Please note that all values here are machine-learned estimates of the indicated method's results, not actual calculations or measurements. Some random noise has been added.

In this work, the binding energy (neutral pair relative to its separate neutral parts, positive if bound) for the Co-on-Si substitution as a nearest neighbour of B occupying one Si site in SiGe (F-43m) at the ML-HSE06 level is 0.2 eV.
For the first-neighbour pair formed by Ti substituting for Ce and the Cr_i defect in fluorite CeO2, we find the ML-HSE06 defect-pair binding energy (all species neutral, positive for attraction) to be 2.4 eV.
The ML-r2SCAN data give the relaxed separation work (lower of the values for leaving the impurity on the film or on the substrate) for a layer of In(101) on a substrate of Ta-ended Ta2N(0001) (ε-Fe2N structure) with a sheet density of 1.2e15 F atoms per cm² sandwiched between them (remark: not checked against measurements) as 0.3 J/m².
What does ML-HSE06 give for the incremental binding energy (separate cluster and interstitial minus the combined complex, all neutral) of an extra Mo atom between lattice sites bound to a cluster of three P substituted next to a vacancy in Ge? 3.87 eV.
This section concerns Nb(110) on HfSi2(111) (C49 structure) with N at 13.2 atoms per nm² between them (remark: this method has passed no lab check, and failed one on pairs that react), whose relaxed separation work in ML-r2SCAN+rVV10 is 1.6 J/m2.
What does ML-HSE06 give for the interstitial trapping energy of interstitial Cu held at a vacancy decorated with three S on adjacent substitutional sites in Ge (Fd-3m) (remark: all defects neutral)? 2.4 eV.
In the case of one S atom in place of a host Ge atom at the junction of PdSi and Ge(111) (remark: an idealized interface), the best-site segregation energy (interface minus semiconductor interior) from ML-r2SCAN is -2.25 eV.
The work of adhesion (energy per area to part the interface into relaxed surfaces, leaving the impurity where the energy is lower) obtained with ML-r2SCAN+rVV10 for NiAl(110) on rhombohedral oxyfluoride-type YOF(0001) with F at 4.0 atoms per nm² between them (remark: this method failed a lab check: a work of adhesion's change between two substrates) is about 0.6 J/m².
Modelling Te on a host lattice site at the V3B2/Si(001) interface (remark: an idealized interface) with ML-r2SCAN, one finds that the interfacial segregation energy is -1.47 eV.
If ML-HSE06 is used for a pair of adjacent defects in GaSb comprising an extra Li atom between lattice sites and a single Br atom replacing Sb, the resulting pair dissociation energy (energy needed to split the neutral pair into isolated neutral defects) is 0.70 eV.
Checked the ML-HSE06 sequential binding energy (energy with which the preformed neutral cluster holds one further neutral interstitial) for silicon containing the Zr interstitial attached to the BV cluster and got 4.4 eV.
For the nearest-neighbour configuration of an adsorbed Ta atom and Re at a site normally held by W in monolayer WS2, the ML-HSE06 pair binding strength (energy by which the neutral pair lies below its separate neutral constituents) is about 1.46 eV.
For the Mn adatom adjacent to an extra Ni atom on the monolayer in monolayer WSe2, the pair stabilization energy (energy saved by combining two neutral defects into a neutral complex) expected from ML-HSE06 is about 1.97 eV.
The value we adopt for the ML-HSE06 neutral complex binding energy of a complex of substitutional Sb on the Ga site and S at a site normally held by As at nearest-neighbour separation in InGaAs2 is 0.7 eV.
For an interface between NiSi2 (fluorite type) and Ge(110) containing an interstitial Al atom (remark: an idealized interface), the ML-r2SCAN segregation energy (negative when the best interface site is more stable than a site inside the semiconductor) is -1.98 eV.
